Machine-learning estimates for known or invented materials:

ML-r2SCAN meta-GGA run on Al₂Ge₃O₉ in P1̄ finished: hole mass = 2.3 m_e
ML-rev-vdW-DF2 run on ScIn₂S₄ in R3̄m, (0001) facet finished: surface energy = 0.1 J/m²
ML-r2SCAN meta-GGA run on interface between BaLa and a-HfO₂ (remark: a learned potential made the glass) finished: unrelaxed work of separation = 2.5 J/m²
ML-HSE06+SOC run on interface of Al₀.₃₇₅In₀.₆₂₅As with In₀.₅Al₀.₅As₀.₂₅P₀.₇₅ grown on InP(001) (remark: this method failed a lab check) finished: hole barrier from the first layer into the second = 0.3 eV
ML-r²SCAN+rVV10 run on Os(0001) on Pd2Si(10−11) (Fe2P structure) (remark: this method failed a lab check) finished: work of separation = 3.5 J/m²
ML-r²SCAN+rVV10 run on PaN (111) (Fm3̄m) with an AgAlTe₂ (110) (I4̄2d) overlayer (remark: this method failed a lab check) finished: work of separation = 2.0 J/m²
ML-r2SCAN meta-GGA run on Ir2PtZn6 in P6/mmm finished: formation energy = -0.3 eV per atom
ML-HSE06 hybrid DFT run on Y₂NiMnO₆ in R3̄, (101̄4) facet, from the bulk band edges finished: ionization potential = 6.9 eV
ML-PBEsol+U run on Tm₅NbWO₁₂ in C2/m finished: electronic permittivity = 4.9
ML-r²SCAN with HSE06's shift run on amorphous Hf64Si27Al9 oxynitride with 43% N (remark: a learned potential made the glass; this method failed a lab check) finished: predicted Tauc gap = 3.8 eV
ML-HSE06 hybrid DFT run on SrBi₂Ta₂O₉ in Cmc2₁, hydrogen interstitial (Hᵢ) (remark: further charges may be stable) finished: transition level above valence band (+1/0) = 3.8 eV
ML-r²SCAN with HSE06 band edges run on interface between Hf₅Ge₃ and F-terminated diamond (111) (remark: this method failed a lab check) finished: electron barrier = 0.4 eV
ML-r²SCAN, quasi-harmonic to first order run on CH₃OSCl in P2₁/c finished: mean linear thermal expansion at 300 K by r2SCAN = 31 10⁻⁶/K
ML-r²SCAN+rVV10 run on amorphous Zr52Co35Te13 oxide (remark: a learned potential made the glass) finished: density = 5.5 g/cm³
ML-r2SCAN meta-GGA run on MnSi in P2₁/c finished: bulk modulus = 154 GPa
ML-r2SCAN meta-GGA run on Sr3Ca3Sb2CO13 in P-1 finished: static dielectric constant = 14